These calculated values have been blurred a little, so none is exact

| Compound | System | Theory | Ε(0/-1) − E_V [eV] |
|---|---|---|---|
| theta-Al2O3 | Al vacancy | approximate HSE06 | 1.22 |